Machine-learning estimates, not calculations

Formula; Functional; Remark; W_sep [J/m2]
P6₃/mmc Ti₂GaC(0001)/P6₃mc AlN(0001)B junction; ML-r²SCAN+rVV10; this method failed a lab check: work of separation; 4.83
P4/mmm FePt(101)/R-3m CaGa₂As₂(11-20) junction; ML-r²SCAN+rVV10; this method failed a lab check: work of separation; 2.19
Fd-3m NdPt2(100) on F-43m AlP(100); ML-r²SCAN+rVV10; this method failed a lab check: work of separation; 3.04
Fm-3m Pb(100) on Im-3m Mo(110); ML-r²SCAN+rVV10; -; 2.29